compound  theory  remark  result
In$_{0.1875}$Al$_{0.8125}$P/In$_{0.125}$Al$_{0.6875}$Ga$_{0.1875}$P heterostructure (substrate: GaP(001))  ML-HSE06 with spin–orbit coupling  this method failed a lab check  conduction band offset ΔE$_{c}$ (positive if lower in In$_{0.1875}$Al$_{0.8125}$P) 0.09 eV
CdTe/Hg0.3125Cd0.6875Te on CdTe(001)  ML-HSE06 with spin–orbit coupling  this method failed a lab check  conduction band offset ΔE$_{c}$ (positive if lower in CdTe) -0.41 eV
Al$_{0.0625}$Ga$_{0.9375}$As/In$_{0.125}$Ga$_{0.875}$As heterostructure (substrate: GaAs(001))  ML-HSE06 with spin–orbit coupling  this method failed a lab check  conduction band offset ΔE$_{c}$ (positive if lower in Al$_{0.0625}$Ga$_{0.9375}$As) -0.18 eV
Al$_{0.5}$Ga$_{0.5}$As/Hg$_{0.0625}$Mg$_{0.9375}$S heterostructure (substrate: Hg$_{0.3125}$Mg$_{0.6875}$S(001))  ML-HSE06 with spin–orbit coupling  this method failed a lab check  conduction band offset ΔE$_{c}$ (positive if lower in Al$_{0.5}$Ga$_{0.5}$As) -0.28 eV